Machine-learning estimates, not calculations

{"compound": "I4/m Nb4N5(100) on Pnma TiB(210)", "method": "estimated r²SCAN+rVV10", "work of separation [J/m²]": 2.94}
{"compound": "orthorhombic AlInN2 (110) [wurtzite (10-10)]/trigonal CaSb2O6 (10-11) junction", "method": "estimated r²SCAN+rVV10", "work of separation [J/m²]": 1.69}
{"compound": "Pmmn Cu3Sn(001) on P-3m1 La2O2Se(01-11)", "method": "estimated r²SCAN+rVV10", "remark": "this method failed a lab check: work of separation", "work of separation [J/m²]": 0.67}
{"compound": "trigonal La2O2S (0001)/cubic C (110) junction", "method": "estimated r²SCAN+rVV10", "work of separation [J/m²]": 1.68}
{"compound": "cubic VN (100)/pyrite-type PdAs2 (100) junction", "method": "estimated r²SCAN+rVV10", "work of separation [J/m²]": 1.67}
{"compound": "Fm-3m ThN(100) on I-42d MgGeP2(001)", "method": "estimated r²SCAN+rVV10", "remark": "this method failed a lab check: work of separation", "work of separation [J/m²]": 1.79}
{"compound": "interface between CuZn (110) and calcite-structured MgCO3 (10−14)", "method": "estimated r²SCAN+rVV10", "remark": "this method failed a lab check: a work of adhesion's change between two substrates", "work of separation [J/m²]": 0.46}
{"compound": "P4/mmm NbIr(110) on Pnma Na2S5(110)", "method": "estimated r²SCAN+rVV10", "remark": "this method failed a lab check: work of separation", "work of separation [J/m²]": 3.06}
{"compound": "Fm-3m Rb2TeCl6(111) on P63/mmc K3Sb(10-10)", "method": "estimated r²SCAN+rVV10", "work of separation [J/m²]": 0.32}
{"compound": "rhombohedral PtTe (0001)/orthorhombic Ru2Si (001) junction", "method": "estimated r²SCAN+rVV10", "work of separation [J/m²]": 1.57}
{"compound": "antiperovskite Ti3InN (110)/perovskite CaSnO3 (010) junction", "method": "estimated r²SCAN+rVV10", "remark": "this method failed a lab check: work of separation", "work of separation [J/m²]": 4.47}
{"compound": "cubic YH2 (110)/rosiaite-type PbSb2O6 (10-12) junction", "method": "estimated r²SCAN+rVV10", "remark": "this method failed a lab check: work of separation", "work of separation [J/m²]": 3.1}
{"compound": "interface between Na (110) and wurtzite-structured BeO (10−10)", "method": "estimated r²SCAN+rVV10", "remark": "this method failed a lab check: a work of adhesion's change between two substrates", "work of separation [J/m²]": 0.39}
{"compound": "tetragonal V3B2 (110)/hexagonal TiB2 (10-11) junction", "method": "estimated r²SCAN+rVV10", "work of separation [J/m²]": 5.43}
{"compound": "Im-3m W(110) on C2/m TaAs2(10-1)", "method": "estimated r²SCAN+rVV10", "work of separation [J/m²]": 3}
{"compound": "cubic KBr (100)/cubic ScAuSn (110) junction", "method": "estimated r²SCAN+rVV10", "work of separation [J/m²]": 0.45}